Ta2Tl3IO9 (Amm2) was studied in ML-HSE06, where its high-frequency dielectric constant ε_∞ equals 5.3.

Within ML-r2SCAN, TaZnGa5Ni3 (P21/c) is found to have a modulus of elasticity in shear of 66 GPa.

Within ML-r2SCAN with hybrid band edges, amorphous Y0.7Tb0.3O1.5 on top of indium arsenide (remark: a learned potential made the glass; this method failed a lab check; 4f levels left out) is found to have a conduction band offset ΔE_c (positive if lower in InAs) of 3.1 eV.

Sn4Ga6Cr3Li4Se4S15 (P-1) was studied in ML-r2SCAN, where its formation energy from the elements equals -0.9 eV/atom.

Within ML-r2SCAN with HSE06 band edges, the H-terminated diamond (111)/Au3Cu interface (remark: this method failed a lab check) is found to have an E_c − E_F at the interface of 4.8 eV.

The (101) facet of scandium lead aluminum germanide (Sc2PbAlGe2) (Pmmn) was studied in ML-RPBE, where its E_ads(H) from RPBE equals -0.3 eV.

Ac3V4O14 (P31m) was studied in ML-HSE06, on the structure from r2SCAN+U, where its high-frequency dielectric constant ε_∞ equals 4.1.

Within ML-r2SCAN+rVV10, Cs5SWO3 (Cmc21) is found to have an estimated band gap of 0.0 eV.

strontium indium rhenium oxide (Sr2InReO6) (Fm-3m) was studied in ML-HSE06, where its estimated band gap equals 0.8 eV.

Within ML-r2SCAN, Sc8P3NSe4 (I-42m) is found to have an estimated band gap of 0.0 eV.

Within ML-r2SCAN+U, the (10-10) surface of WO3 (P63/m) is found to have an ionization potential (IP) of 8.8 eV.

amorphous hafnium oxide with a crystalline TiZr metal gate, with 4.5 interfacial O atoms per nm² was studied in ML-r2SCAN (remark: a learned potential made the glass), where its unrelaxed W_sep equals 3.8 J/m^2.

Within ML-r2SCAN, LuNi2Mg2Be intermetallic (Cmmm) is found to have a Drude plasma frequency calculated with r2SCAN of 5.0 eV.

Within ML-r2SCAN+rVV10, thallium aluminum tin selenide (Tl4Al8Sn3Se19) (C2) is found to have a B_0 of 24 GPa.

amorphous Lu0.6P0.4O1.9 on top of gallium nitride was studied in ML-r2SCAN with hybrid band edges (remark: a learned potential made the glass; this method failed a lab check), where its conduction band offset ΔE_c (positive if lower in GaN) equals 3.1 eV.

Within ML-r2SCAN+rVV10, TiTe2O6 (P21) is found to have a modulus of elasticity in shear of 31 GPa.

The (0001) facet of Ga4CdAs4S (R3m) (from the bulk band edges) was studied in ML-r2SCAN, where its ionization potential (IP) equals 4.5 eV.

MgTi15Ga18Au2 intermetallic (R-3c) was studied in ML-OFR2, where its estimated band gap equals 0.0 eV.

Within ML-r2SCAN, pyrochlore Ti2Sm2O7 is found to have a static dielectric constant κ of 177.

Within ML-r2SCAN+rVV10, monolayer hafnium disulfide/hafnium nitride (100) is found to have an unrelaxed work of adhesion of 2.0 J/m^2.

Within ML-r2SCAN+U, the (10-11) facet of manganese osmium oxide (MnOs2O6) (P-31m) is found to have an E_surf of 1.1 J/m^2.

Within ML-r2SCAN with HSE06's shift, 51ZnO·49SiO2 glass (remark: a learned potential made the glass; this method failed a lab check) is found to have an estimated Tauc-plot optical bandgap of 4.1 eV.

Within ML-r2SCAN, a neutral S vacancy in Y7GeS5 (Cmcm) (S-rich limit) is found to have a formation energy of 4.6 eV.

Within ML-r2SCAN with HSE06 band edges, an Ag vacancy in scandium silver selenide (ScAgSe2) (P212121) (remark: further charges may be stable) is found to have a (0/-) defect level above the top of the valence band of 0.0 eV.